Within ML-r²SCAN+rVV10 with HSE06 band edges, a N dopant on a Se site (N_Se) in Ga7Se10 (No. 155) (remark: further charges may be stable) is found to have a transition level above valence band (0/-1) of 0.72 eV.

Interstitial Ra (Ra_i) in RaGa2As2O7 (No. 155) was studied in ML-r²SCAN+rVV10 with HSE06 band edges (remark: further charges may be stable), where its transition level above valence band (0/-1) equals 4.16 eV.

Within ML-r2SCAN, non-crystalline 55Bi2O3·45Ta2O5 (remark: a learned potential made the glass) is found to have a static dielectric constant of 26.0.

Within an ML model of a dielectric-dependent hybrid with spin–orbit coupling, a β-Al1.25In0.5Ga0.25O3/β-(InxGa1−x)2O3 (x = 0.25) heterostructure grown on β-Al0.75Ga1.25O3(−201) (remark: this method failed a lab check) is found to have an electron barrier from the first layer into the second of -0.79 eV.

an YOs2O2(116) slab (No. 139) was studied in ML-RPBE, where its adsorption energy of N by RPBE equals -0.70 eV.

a cubic LaMg(110) contact to cubic PbSe(110) was studied in ML-r²SCAN+rVV10 with HSE06 band edges (remark: this method failed a lab check), where its electron barrier equals -0.26 eV.

a Nd4InTe3(411) slab (No. 139) was studied in ML-r2SCAN, where its work function equals 3.23 eV.

Within ML-r²SCAN with HSE06 band edges, Zr3Au on Si(111), with segregated Be (remark: this method failed a lab check) is found to have an electron barrier of 0.34 eV.

LaNiGa3 (I4mm) was studied in ML-r2SCAN, where its shear modulus equals 47.5 GPa.

Within ML-r2SCAN, Ba2PtF6 (No. 63) (calculated at 300 K) is found to have an isotopically pure lattice thermal conductivity of 1.51 W/(m K).

Ta2OsAl3 (No. 2) was studied in ML-r2SCAN, where its bulk modulus equals 197 GPa.

An O dopant on an As site (O_As) in Ba2SrAs4 (No. 43) (at the chemical potential limit most favorable to the defect) was studied in ML-r²SCAN+rVV10 with HSE06 band edges (remark: further charges may be stable), where its formation energy with Fermi level in mid gap equals 1.88 eV.